Estimated by a model fitted to DFT

With estimated r²SCAN+rVV10, we obtain for P63/mmc Ti(0001) on Cmcm NiB(111) a work of separation of 5 J/m². With estimated r²SCAN+rVV10, we obtain for Ru2B3 (10-10) [P63/mmc] with a TmIn3 (111) [Pm-3m] overlayer a work of separation of 2.9 J/m². With estimated r²SCAN+rVV10, we obtain for Ti (10-11) [P63/mmc] with a CoGa (110) [Pm-3m] overlayer a work of separation of 4.1 J/m². With estimated r²SCAN+rVV10, we obtain for Fm-3m LaTe(100) on F-43m LiAlSi(110) (remark: this method failed a lab check: work of separation) a work of separation of 0.9 J/m². Calculations on AgAlS2 (101) [I-42d] with a SrS2 (112) [I4/mcm] overlayer with estimated r²SCAN+rVV10 yield a work of separation of 1.1 J/m². With estimated r²SCAN+rVV10, we obtain for NiAs (10-10) [P63/mmc] with a TiRu (110) [Pm-3m] overlayer a work of separation of 3.3 J/m². With estimated r²SCAN+rVV10, we obtain for a CuAu (101) coating on MgCO3 (10−14) (remark: this method failed a lab check: a work of adhesion's change between two substrates) a work of separation of 0.6 J/m². With estimated r²SCAN+rVV10, we obtain for ScNiSb (110) [F-43m] with a RbCl (100) [Fm-3m] overlayer a work of separation of 0.5 J/m². With estimated r²SCAN+rVV10, we obtain for Pm-3m TmMg(100) on Pbcn Rh2O3(100) (remark: this method failed a lab check: work of separation) a work of separation of 5.4 J/m². Calculations on BAs (110) [F-43m] with a PdHg (110) [P4/mmm] overlayer with estimated r²SCAN+rVV10 (remark: this method failed a lab check: work of separation) yield a work of separation of 1.5 J/m². With estimated r²SCAN+rVV10, we obtain for Hf3Si2 (111) [P4/mbm] with a Ni (100) [Fm-3m] overlayer a work of separation of 4.4 J/m². Calculations on Pm-3m VTc(110) on P21/c Pd7Se2(001) with estimated r²SCAN+rVV10 yield a work of separation of 3.8 J/m². With estimated r²SCAN+rVV10, we obtain for SrZn2As2 (10-11) [P-3m1] with a Cr3C (001) [Pnma] overlayer (remark: this method failed a lab check: work of separation) a work of separation of 2.5 J/m². Calculations on GdGaO3 (100) [Pnma] with an AlP (110) [F-43m] overlayer with estimated r²SCAN+rVV10 yield a work of separation of 2.1 J/m². With estimated r²SCAN+rVV10, we obtain for Pt3Sn(111) on Si-ended Mo3Si(110) (A15 structure) (remark: this method has passed no lab check, and failed one on pairs that react) a work of separation of 3.3 J/m². With estimated r²SCAN+rVV10, we obtain for P-3m1 CaMg2Sb2(0001) on I4mm Pb2ZrTiO6(110) [perovskite (100)] a work of separation of 1.3 J/m².